Estimated by a model fitted to DFT

Compound, Symmetry, Case, Theory, Remark, Result
monoclinic HfO2, -, first-neighbour pair formed by the Li interstitial and the Na_Hf substitutional defect, ML-HSE06, shallow levels aren't counted, "+1/0 level, VBM-referenced 0.56 eV"
C, Fd-3m, O on C's site next to interstitial Li, ML-HSE06, shallow levels aren't counted, (+2/+1) level measured from the valence band maximum 0.21 eV
alpha-Al2O3, R-3c, one Be atom in place of a host Al atom with the Hf-on-Al substitution as its nearest neighbour, ML-predicted HSE06, shallow levels aren't counted, -1/-2 level below the conduction band minimum 0.36 eV
"In0.5Ga0.5As, with In and Ga in alternate (001) planes (the real alloy is mostly random)", -, Si on the In sublattice as a nearest neighbour of one Zn atom in place of a host Ga atom, surrogate HSE06, -, binding energy (Fermi level at mid-gap) 0.32 eV
HfZrO4, Pc, "N on the O sublattice immediately neighbouring an interstitial Mn atom, an ordered alloy", estimated HSE06, shallow levels aren't counted, position of the +2/+1 level above the VBM 2.62 eV
β-Ga2O3, -, B on Ga's site next to interstitial Be, estimated HSE06, -, binding energy of the +2 complex 0.82 eV
"crystalline InGaZnO4, with Ga and Zn ordered in rows", -, As substituting for O paired with W in place of one In atom, estimated HSE06, -, binding energy with pair and constituents neutral 1.78 eV
monoclinic ZrO2, -, O_Zr-Co_i pair, surrogate HSE06, -, complex binding energy for total charge +2 1.21 eV
bixbyite Y2O3, -, I_O substitution paired with Lu in place of one Y atom, estimated HSE06, shallow levels aren't counted, thermodynamic +1/-1 level above the valence band 4.79 eV
wurtzite GaN, -, Zr-on-Ga substitution in the first coordination shell of K at a site normally held by Ga, estimated HSE06, -, binding energy (positive if they attract) (K_Ga(-1) + Zr_Ga(+1) → K_Ga–Zr_Ga(0)) 0.68 eV
α-quartz SiO2, -, S occupying one O site next to Li substituting for Si, estimated HSE06, shallow levels aren't counted, transition level below conduction band (+3/+2) 6.99 eV
Sc2O3, -, "mobile interstitial Hf, q = +2, bixbyite", ML-predicted r2SCAN, -, activation energy for migration 2.29 eV